Crystal	Space group	System	Functional	Remark	Result
YSc0.5Al0.5O3/LaScO3 (substrate: La0.5Bi0.5Ga0.75In0.25O3(001))	-	-	an ML model of a dielectric-dependent hybrid + spin-orbit coupling	this method failed a lab check	valence-band edge of YAl0.5Sc0.5O3 above that of LaScO3 -0.11 eV
Hf2Cu/AlN(0001) Schottky junction	-	-	ML-r²SCAN	-	interface energy 1.57 J/m^2
Sr2LaNb4SbO8	P21/m	temperature: 300	ML-r²SCAN	-	r2SCAN-BTE orientationally averaged lattice thermal conductivity at 300 K in the isotopically pure limit 8.7 W/mK
Sc2GeS5	Pmm2	-	ML-r2SCAN+rVV10	-	estimated energy band gap 1.28 eV
ZrO2(−111) (baddeleyite structure)/Rh(111) interface	-	-	ML-r2SCAN+rVV10 with HSE06 band edges	-	n-SBH 2.03 eV
amorphous Al40Hf33Y27 oxynitride with 44% N	-	-	ML-r2SCAN+rVV10	a learned potential made the glass	Young's modulus of elasticity 144 GPa
In0.4375Ga0.5625As/Al0.4375Ga0.5625As0.4375Sb0.5625 on InP(001)	-	-	ML-HSE06 + spin-orbit coupling	this method failed a lab check	conduction-band edge of Al0.4375Ga0.5625As0.4375Sb0.5625 above that of In0.4375Ga0.5625As 0.92 eV
NiCu2Zn	Fm-3m	(110) facet	ML-r²SCAN	-	γ_surf 1.70 J/m^2
Cu2GeOS2	Imm2	(010) surface	ML-r²SCAN	-	electron work function 4.91 eV
PtGa2O5	C2/m	(110) surface, from the bulk band edges	ML-r²SCAN	-	IP 6.64 eV
Ga(010) on CdF2(111) (fluorite structure)	-	-	ML-r2SCAN+rVV10	this method failed a lab check	work of separation W_sep 0.72 J/m^2
I-42d MgGeAs2(110) on F-43m CdSe(110)	-	-	ML-r2SCAN+rVV10	this method failed a lab check	work of separation W_sep 0.90 J/m^2
SnBS3	P1	-	ML-r²SCAN	-	rigidity modulus 11.3 GPa
Sr2Ir4ZnPb3	P-4m2	-	ML-r²SCAN	-	formation enthalpy -0.21 eV/atom
bilayer SnF4	-	-	ML-r2SCAN+rVV10	this method failed a lab check	ideal work of separation 0.472 J/m^2
Na2CeF6	P-3m1	-	ML-r²SCAN	-	bulk elastic modulus 55 GPa
amorphous Zr55Si40Y5 oxide	-	-	ML-r2SCAN+rVV10	a learned potential made the glass	density (d) 4.17 g/cc
Be2GeO4	Pnma	-	ML-r²SCAN	-	r2SCAN-BTE orientationally averaged lattice thermal conductivity at 300 K in the isotopically pure limit 43 W/mK
solid solution of nitrogen in molybdenum at a temperature of 800 K	-	-	ML-r²SCAN	-	free energy of grain boundary segregation -2.10 eV
Pd5Sn12	P4/mmm	-	ML-r²SCAN	-	rigidity modulus 19.4 GPa
Ti(10-11)/Li2S(111) Schottky contact	-	-	ML-r2SCAN+rVV10 with HSE06 band edges	this method failed a lab check	n-SBH 0.67 eV
Na0.5K0.5SbO3/PbSnO3 (substrate: PbSnO3(001))	-	-	an ML model of a dielectric-dependent hybrid + spin-orbit coupling	this method failed a lab check	conduction-band edge of PbSnO3 above that of K0.5Na0.5SbO3 2.05 eV
Th2Pt2NbN7	P-421m	(100) surface	ML-r²SCAN	-	IP 4.56 eV
Cs2MoC2O4S5	Pna21	-	ML-r²SCAN	-	electron effective mass m* 15.9 m₀